- Na2Se2O5 [No. 11]: ML-r2SCAN + spin-orbit coupling SOC-corrected r2SCAN band gap 3.92 eV
- Ta3O7F [No. 65]: ML-r2SCAN + spin-orbit coupling SOC-corrected r2SCAN band gap 2.59 eV
- AcBiO3 [No. 15]: ML-r2SCAN + spin-orbit coupling SOC-corrected r2SCAN band gap 3.31 eV
- PrInO3 [P21/c]: ML-r2SCAN + spin-orbit coupling (remark: 4f levels left out) SOC-corrected r2SCAN band gap 3.12 eV
- Ba2YScTe5 [No. 36]: ML-r2SCAN + spin-orbit coupling SOC-corrected r2SCAN band gap 0.91 eV
- YGaCeF6 [No. 5]: ML-r2SCAN + spin-orbit coupling SOC-corrected r2SCAN band gap 1.30 eV
- HfZr3Nb4O16F4 [P3m1]: ML-r2SCAN + spin-orbit coupling SOC-corrected r2SCAN band gap 3.14 eV
- Fe2H3BF4LiO [No. 14]: ML-r2SCAN + spin-orbit coupling SOC-corrected r2SCAN band gap 0.88 eV